{"compound": "NaAgSb2W4O16", "space_group": "P-1", "method": "ML-r2SCAN+rVV10 shifted to the HSE06 gap", "limiting efficiency of a 0.5-micrometre-thick solar cell based on the direct absorption spectrum [%]": 2.2}